Estimates from a network trained on simulations for known or invented materials (not simulated directly):

LiMgScTeO6 (P1) was studied in ML-r²SCAN, where its direction-averaged phonon thermal conductivity of the isotopically pure crystal at 300 K from the Boltzmann transport equation with r2SCAN equals 5.3 W/(m K).

orthorhombic FO2PbSb (Cmcm, No. 63) (temperature: 300 K) was studied in ML-r²SCAN, where its monoisotopic lattice thermal conductivity equals 1.99 W/(m K).

orthorhombic Fr2Sb3 (Fmmm, No. 69) (temperature: 300) was studied in ML-r²SCAN+rVV10, where its direction-averaged phonon thermal conductivity of the isotopically pure crystal at 300 K from the Boltzmann transport equation with r2SCAN equals 0.34 W/(m K).

Within ML-r²SCAN, monoclinic Be2MgTe3 (Cc, No. 9) (temperature: 300) is found to have a direction-averaged phonon thermal conductivity of the isotopically pure crystal at 300 K from the Boltzmann transport equation with r2SCAN of 18.0 W/(m K).

BaLaAuTe3 (P21/m) (temperature: 300) was studied in ML-r²SCAN, where its direction-averaged phonon thermal conductivity of the isotopically pure crystal at 300 K from the Boltzmann transport equation with r2SCAN equals 0.85 W/(m K).

Within ML-r²SCAN, trigonal Mg5O9Zn4 (P-3m1, No. 164) (temperature: 300 K) is found to have a monoisotopic lattice thermal conductivity of 9.7 W/(m K).

Within ML-r²SCAN+rVV10, Zn2Al2Te5 (C2) (at 300 K) is found to have a monoisotopic lattice thermal conductivity of 6.0 W/(m K).

orthorhombic BaCr2S4 (Pmmn, No. 59) (temperature: 300 K) was studied in ML-r²SCAN+rVV10, where its monoisotopic lattice thermal conductivity equals 7.2 W/(m K).

Within ML-r²SCAN+rVV10, monoclinic Cd2SeTe3Zn2 (C2, No. 5) is found to have a direction-averaged phonon thermal conductivity of the isotopically pure crystal at 300 K from the Boltzmann transport equation with r2SCAN of 4.8 W/(m K).

Within ML-r²SCAN, monoclinic As2Ca2O7 (C2/c, No. 15) (temperature: 300 K) is found to have a monoisotopic lattice thermal conductivity of 2.05 W/(m K).

triclinic BaFS3Sb (P-1, No. 2) (temperature: 300 K) was studied in ML-r²SCAN, where its monoisotopic lattice thermal conductivity equals 1.20 W/(m K).

monoclinic Cl2O6SnTb2Ti (P21/c, No. 14) (temperature: 300 K) was studied in ML-r²SCAN, where its monoisotopic lattice thermal conductivity equals 3.3 W/(m K).

Within ML-r²SCAN+U, Ba2NiF6 (P-3m1) (at 300 K) is found to have a monoisotopic lattice thermal conductivity of 1.95 W/(m K).

monoclinic Ho4Nd6O15 (C2/c, No. 15) (temperature: 300 K) was studied in ML-r²SCAN, where its monoisotopic lattice thermal conductivity equals 5.0 W/(m K).

Within ML-r²SCAN+U, triclinic CrFeGe2O6 (P-1, No. 2) (temperature: 300 K) is found to have a monoisotopic lattice thermal conductivity of 11.3 W/(m K).

ZnSnSbP (Cc) (at 300 K) was studied in ML-r²SCAN+rVV10, where its monoisotopic lattice thermal conductivity equals 15.1 W/(m K).

Within ML-r²SCAN, trigonal BaCd2Sb2 (P-3m1, No. 164) is found to have a direction-averaged phonon thermal conductivity of the isotopically pure crystal at 300 K from the Boltzmann transport equation with r2SCAN of 2.61 W/(m K).

AgInGeSe4 (I-4) (temperature: 300) was studied in ML-r²SCAN, where its direction-averaged phonon thermal conductivity of the isotopically pure crystal at 300 K from the Boltzmann transport equation with r2SCAN equals 1.93 W/(m K).

rhombohedral GaMg2O8Rh3 (R-3m, No. 166) (temperature: 300 K) was studied in ML-r²SCAN+U, where its monoisotopic lattice thermal conductivity equals 41 W/(m K).

C16H7CuN9 (P-1) was studied in ML-r²SCAN, where its direction-averaged phonon thermal conductivity of the isotopically pure crystal at 300 K from the Boltzmann transport equation with r2SCAN equals 1.46 W/(m K).

Within ML-r²SCAN, monoclinic BH6KN2 (P21, No. 4) (temperature: 300 K) is found to have a monoisotopic lattice thermal conductivity of 1.40 W/(m K).

Within ML-r²SCAN, CaO2 (I4/mcm) is found to have a direction-averaged phonon thermal conductivity of the isotopically pure crystal at 300 K from the Boltzmann transport equation with r2SCAN of 11.7 W/(m K).

monoclinic BrI2P (C2/m, No. 12) (temperature: 300 K) was studied in ML-r²SCAN+rVV10, where its monoisotopic lattice thermal conductivity equals 0.59 W/(m K).

Within ML-r²SCAN+U, orthorhombic O4SiZn2 (Pnma, No. 62) (temperature: 300 K) is found to have a monoisotopic lattice thermal conductivity of 12.1 W/(m K).